Estimates only: a machine-learned model predicted what each named method would give, and no value below is a calculation or measurement. Some random noise has been added.

Modelling substitutional Sn where Pt2Si meets SiGe(001) (remark: an idealized interface) with ML-estimated r2SCAN, one finds that the bulk-to-interface transfer energy (dopant energy at the best interface site minus that in the semiconductor) is about 0.60 eV.
Within ML-estimated r2SCAN, the relaxed separation energy per unit area for Ta(110) on Ti5Si3(10-10) (Mn5Si3 structure) with a sheet density of 9.2e14 N atoms per cm² trapped beneath the film (remark: not checked against measurements) comes to 3.3 J/m².
In the case of the nearest-neighbour pair of one vanadium atom in an interstitial position and a substitutional C atom in Ge, the binding energy (neutral pair relative to its separate neutral parts, positive if bound) from ML-estimated HSE06 is 1.72 eV.
The ML-estimated HSE06 value of the pairing energy (isolated neutral defects minus neutral pair, positive if bound) for a pair of adjacent defects in monolayer MoSe2 comprising the Zr adatom and an extra B atom on the monolayer is about 2.3 eV.
Note that the ML-estimated r2SCAN+rVV10 interfacial work of separation for K(110) in contact with TaN(110) (rock salt structure) across an interface containing S at a dose of 8.2e14 cm^-2 (remark: this method has passed no lab check, and failed one on pairs that react) is about 2.0 J/m2.
Modelling N at an interstitial site as a nearest neighbour of the Be_Ga substitutional defect in wurtzite GaN with ML-estimated HSE06, one finds that the neutral complex binding energy is 1.18 eV.
For CdTe with substitutional Bi on the Cd site sitting right next to Sb on the Te sublattice, the association energy (energy released on pairing, with all species neutral) at the ML-estimated HSE06 level of theory is 1.7 eV.
This section concerns a single Ag interstitial added to a monovacancy with three N substituted in its first shell in Si, whose capture energy (drop in energy on adding one neutral interstitial to the neutral cluster) in ML-estimated HSE06 is 3.3 eV.
For reference, the ML-estimated HSE06 binding energy (neutral pair relative to its separate neutral parts, positive if bound) for Zn occupying one Si site as a nearest neighbour of one Ag atom in an interstitial position in silicon is 1.8 eV.
